# Output of a DFT surrogate for possibly hypothetical materials

Calculations on a Cmcm CrB (021)/P4mm BaTiO$_3$ (100) junction with ML-r²SCAN+rVV10 yield an interfacial dipole of 0.37 eV.

With ML-r²SCAN, we obtain for rhombohedral C8 Ca5 Pu3 (R$\bar{3}$m, No. 166) a J$_s$ of 0.231 T.

Calculations on a F$\bar{4}$3m AlP (110)/Pm$\bar{3}$m LaMg (111) junction with ML-r²SCAN+rVV10 yield a shortest interatomic distance across the interface of 2.64 Å.

Calculations on tetragonal Cd3 Ti4 V1 (P4/mmm, No. 123) with ML-r²SCAN yield an elastic constant C$_{44}$ of 73.0 GPa.

Calculations on AcCuZnP2 (P3m1) with ML-r²SCAN yield a Debye velocity of 2.65 km/s.

Calculations on Cu2AgInPt4 (Cmcm) with ML-r²SCAN yield a D(E$_F$) of 0.398 per eV per atom.

Calculations on tetragonal Ca1 H7 Li3 Mg1 (I4/mmm, No. 139) with ML-r²SCAN shifted to the HSE06 gap yield a double refraction at long wavelengths of 0.0158.

With ML-HSE, we obtain for CsBaTaS4 (Pnma) an optical anisotropy Δn of 0.045.

With ML-r²SCAN, we obtain for K5SrB3Ru12 (P42/mnm) a fractional change in magnetic moment per fractional change in volume of 1.87.

Calculations on CaPt4Sc (F-43m) with ML-r²SCAN yield a λ at the reflectance dip of 659 nm.

Calculations on trigonal H6 K2 Mg1 Si1 (P$\bar{3}$m1, No. 164) (at 300 K) with ML-r²SCAN yield a c-axis lattice thermal conductivity of 2.87 W/m·K.

With ML-r²SCAN, we obtain for cubic Lu2 S4 Zn1 (Fd$\bar{3}$m, No. 227) a specific heat at constant volume at 298 K of 0.296 J/g·K.